Estimated by a model fitted to DFT

Q: What does ML-r2SCAN+rVV10 give for tetragonal Mo2N(001) deposited on monoclinic MgWO4(010) (remark: this method failed a lab check: work of separation)?
A: The work of separation (WoS) is 1.1 J/m2.